compound, space group, method, interband ε2 (1 eV)
Mn2Co4SbSi, R-3m, ML-r²SCAN, 8.5